Task: estimate the ML-r2SCAN+rVV10 result for amorphous Sb12S79Se9 (remark: a learned potential made the glass).
Answer: Young's modulus 12.1 GPa

Q: What does ML-r2SCAN meta-GGA give for LaGeCl7 (space group P21/c)?
A: The hole mass is 9.5 m_e.

Task: estimate the ML-HSE06 + spin-orbit coupling result for AlAs0.3125Sb0.6875/In0.4375Al0.375Ga0.1875As on In0.375Al0.625As(001) (remark: this method failed a lab check).
Answer: electron barrier from the first layer into the second -0.41 eV

Task: estimate the ML-DD-RSH-CAM with spin-orbit coupling result for orthorhombic Se5 Y2 Zn2 (space group C2221, no. 20).
Answer: predicted band gap 2.50 eV